Surrogate-model predictions

| Crystal | Functional | Remark | Interface separation energy [J/m^2] |
|---|---|---|---|
| P-4m2 Ga2AsP(112) [zincblende (110)] on Cc Ga2Se3(010) | ML-predicted r²SCAN+rVV10 | - | 1.32 |
| GdAlO3 (001) on GaSb (110) | ML-predicted r²SCAN+rVV10 | - | 0.65 |
| P4/mmm NbRu(101) on R-3c NdAlO3(10-14) | ML-predicted r²SCAN+rVV10 | this method failed a lab check: work of separation | 2.54 |
| P63/mmc Be(0001) on Ibam Ba2ZnSb2(010) | ML-predicted r²SCAN+rVV10 | this method failed a lab check: work of separation | 0.95 |